Neural-network predictions for known or invented materials (not calculations):

Calculations on the TiGa3/BeTe(001) interface with ML-r2SCAN with HSE06 band edges (remark: this method failed a lab check) yield an electron Schottky barrier of 1.66 eV.
With ML-r2SCAN with HSE06 band edges, we obtain for V3Si on 3C-SiC(110) (remark: this method failed a lab check) an electron Schottky barrier of 0.34 eV.
With ML-r2SCAN with HSE06 band edges, we obtain for the Ru2B3/BeTe(001) interface (remark: this method failed a lab check) an electron Schottky barrier of 1.81 eV.
Calculations on Mo3Ga on Cd2SeTe(001) with ML-r2SCAN with HSE06 band edges (remark: this method failed a lab check) yield an electron Schottky barrier of 0.10 eV.
With ML-r2SCAN with HSE06 band edges, we obtain for the V3Sb/Ga2AsP(110) interface (remark: this method failed a lab check) an electron Schottky barrier of 1.03 eV.
Calculations on the V3Si/InAs(001) interface with ML-r2SCAN with HSE06 band edges (remark: this method failed a lab check) yield an electron Schottky barrier of -0.32 eV.
Calculations on Ti2N on AlGaN2(000-1) with ML-r2SCAN with HSE06 band edges (remark: this method failed a lab check) yield an electron Schottky barrier of 1.65 eV.
Calculations on the YRh5/N-terminated diamond(001) interface with ML-r2SCAN with HSE06 band edges (remark: this method failed a lab check) yield an electron Schottky barrier of 3.33 eV.